All results below come from a machine-learned surrogate that estimates what the named method would give; none is a calculation or measurement. Some random noise has been added.

The entry for In on a host lattice site at the junction of Ru and Ge(110) (remark: an idealized interface) records the estimated r2SCAN segregation energy per atom (most stable interface position minus a position inside the semiconductor) as about -1.5 eV.
Question: For a substitutional Sb atom at the interface between CoSi and Ge(111) (remark: an idealized interface), what is the interface segregation energy in estimated r2SCAN? Answer: -1.05 eV.
Based on estimated r2SCAN, the segregation energy (best interface site versus semiconductor bulk, negative values favour pile-up) for substitutional Zn located at the Ge(001)/amorphous Al0.8Y0.2O1.5 boundary (remark: an idealized interface; a learned potential made the glass) is estimated at -0.4 eV.
Here the segregation energy (final minus initial energy as the dopant leaves the semiconductor interior for the best interface site) for Bi occupying one Si site at an interface site in the Pt3In (relaxed from COD 9009698)/Si(110) stack (remark: an idealized interface) is given by estimated r2SCAN as -1.7 eV.
Estimated r2SCAN predicts the segregation energy for a single Hf interstitial in the interfacial region of Al/Si(111) (remark: an idealized interface) to be about -3.1 eV.
Note that the estimated r2SCAN interface segregation energy (referenced to the dopant inside the semiconductor, negative if the best interface site attracts it) for Bi at a site normally held by Si at the Ni3Sn4/Si(001) interface (remark: an idealized interface) is about -1.0 eV.
Method: estimated r2SCAN; property: minimum segregation energy (interface minus semiconductor interior, at the most favourable site); structure: interstitial F at the interface of V3Ge on Ge(110) (remark: an idealized interface); value: -1.5 eV.
For the best-site segregation energy (interface minus semiconductor interior) for Ag at an interstitial site at the interface of Si(110) with an overlayer of HfRh3 (remark: an idealized interface), the estimated r2SCAN value is -3.14 eV.
Result for a single Al atom replacing Ge at the junction of Li and Ge(111) (remark: an idealized interface), estimated r2SCAN level, segregation energy (dopant energy at the best interface site minus that inside the semiconductor): about -0.46 eV.
This section concerns one Te atom in place of a host Si atom at the interface of Si(001) with an overlayer of Hf5Ge3 (remark: an idealized interface), whose interfacial segregation energy in estimated r2SCAN is -2.2 eV.
The bulk-to-interface segregation energy obtained with estimated r2SCAN for the Al interstitial at the buried interface of GdSi2-covered Si(110) (remark: an idealized interface) is about -2.9 eV.
Estimated r2SCAN | one Fe atom in an interstitial position placed at the HfH2-on-Si(111) interface (remark: an idealized interface) | best-site segregation energy (interface minus semiconductor interior) | about -1.41 eV
We report the estimated r2SCAN segregation energy per dopant atom for a single Sc interstitial at the interface that Si(111) forms with Nb3Ir (relaxed from COD 4124664) (remark: an idealized interface) as about -2.76 eV.
The short answer is that the estimated r2SCAN segregation energy (energy change on moving the dopant from inside the semiconductor to its most stable interface site) for the Ti interstitial at the interface of PdGe on Ge(001) (remark: an idealized interface) is -2.3 eV.
Entry for a single F interstitial at the Ni5Ga3/Si(111) interface (remark: an idealized interface): estimated r2SCAN segregation energy (dopant energy at the best interface site minus that inside the semiconductor) = -2.0 eV.
Within estimated r2SCAN, the segregation energy (dopant energy at the best interface site minus that inside the semiconductor) for the amorphous SrO/SiGe(001) interface with the Ti interstitial (remark: an idealized interface; a learned potential made the glass) comes to -1.52 eV.
